Estimated by a model fitted to DFT

Mo2B(001) deposited on Bi2GeO5(100); estimated r2SCAN+rVV10 (remark: this method failed a lab check: work of separation); W_sep: 3.8 J/m²
Pt(100) deposited on TaAs2(20-1); estimated r2SCAN+rVV10; W_sep: 3.5 J/m²
P63/mmc Be(0001) on 6H SiC(0001)B; estimated r2SCAN+rVV10 (remark: this method failed a lab check: work of separation); W_sep: 3.1 J/m²
Sr3BiN(100) deposited on GeAsSe(001); estimated r2SCAN+rVV10; W_sep: 1.1 J/m²
Bi3Se4(0001) deposited on Ba2Bi2O5(10-1); estimated r2SCAN+rVV10 (remark: this method failed a lab check: work of separation); W_sep: 0.3 J/m²
TaAs(101) deposited on RbErS2(0001); estimated r2SCAN+rVV10 (remark: this method failed a lab check: work of separation); W_sep: 0.3 J/m²
Hf(0001) deposited on Pt3Te4(0001); estimated r2SCAN+rVV10; W_sep: 2.2 J/m²
TiAl(101) on Mo-ended Mo3Si(001) (A15 type); estimated r2SCAN+rVV10 (remark: this method has passed no lab check, and failed one on pairs that react); W_sep: 3.6 J/m²
SnO2(101) deposited on Sr3V2O8(0001); estimated r2SCAN+rVV10; W_sep: 1 J/m²
Ge2Sb2Te5(0001) deposited on hexagonal ZnS(10-10); estimated r2SCAN+rVV10; W_sep: 0.3 J/m²
Pmmn Cu3Ge(001) on P-62m TaN(10-10); estimated r2SCAN+rVV10; W_sep: 3 J/m²
Cu(110) deposited on RuTe2(110); estimated r2SCAN+rVV10 (remark: this method failed a lab check: work of separation); W_sep: 1.9 J/m²
YH2(111) deposited on TaSb2(20-1); estimated r2SCAN+rVV10; W_sep: 1.6 J/m²
Sr(111) on TaSi2(10−11) (C40 structure); estimated r2SCAN+rVV10 (remark: this method has passed no lab check, and failed one on pairs that react); W_sep: 2 J/m²
Pt(100) deposited on Co2AlSi2(0001); estimated r2SCAN+rVV10; W_sep: 4.6 J/m²
P63/mmc ScAl3C3(0001) on P21/c SrBiO3(011); estimated r2SCAN+rVV10; W_sep: 3.2 J/m²
Cmcm LaRh(010) on R-3c LaAlO3(01-12); estimated r2SCAN+rVV10 (remark: this method failed a lab check: work of separation); W_sep: 1.4 J/m²
Pt(100) deposited on Mo2B(101); estimated r2SCAN+rVV10; W_sep: 5.7 J/m²
YNi2(111) deposited on hexagonal CdSe(0001)A; estimated r2SCAN+rVV10 (remark: this method failed a lab check: work of separation); W_sep: 2.4 J/m²
NbO(100) deposited on AlAs(110); estimated r2SCAN+rVV10 (remark: this method failed a lab check: work of separation); W_sep: 2 J/m²
HgIn(10-14) deposited on cubic C(110); estimated r2SCAN+rVV10 (remark: this method failed a lab check: work of separation); W_sep: 2.1 J/m²
Fd-3m LaRu2(100) on I41/a CaMoO4(001); estimated r2SCAN+rVV10 (remark: this method failed a lab check: work of separation); W_sep: 1.6 J/m²
Hf5Al3N(10-10) deposited on AgCuS(010); estimated r2SCAN+rVV10 (remark: this method failed a lab check: work of separation); W_sep: 2.9 J/m²
IrGe(001) deposited on ZrB12(100); estimated r2SCAN+rVV10; W_sep: 3.1 J/m²
LaRh(001) deposited on Sn(110); estimated r2SCAN+rVV10; W_sep: 2.3 J/m²
TaSi2(10-10) deposited on GaSe(0001) (P6_3/mmc); estimated r2SCAN+rVV10 (remark: this method failed a lab check: work of separation); W_sep: 0.8 J/m²
hexagonal Co(10-11) deposited on hexagonal CdSe(10-10); estimated r2SCAN+rVV10 (remark: this method failed a lab check: work of separation); W_sep: 1.3 J/m²
CoGa(110) deposited on TiB2(10-12); estimated r2SCAN+rVV10; W_sep: 3.4 J/m²
ScB12(111) deposited on PtTe(0001); estimated r2SCAN+rVV10; W_sep: 1.2 J/m²
R-3m PtCoO2(0001) on Pm-3m ThTe(110); estimated r2SCAN+rVV10; W_sep: 4.7 J/m²
Ir(001) on CaO(110) (rock salt type); estimated r2SCAN+rVV10 (remark: this method failed a lab check: a work of adhesion's change between two substrates); W_sep: 2 J/m²
V2GaC(0001) deposited on NdPt2(110); estimated r2SCAN+rVV10; W_sep: 4.1 J/m²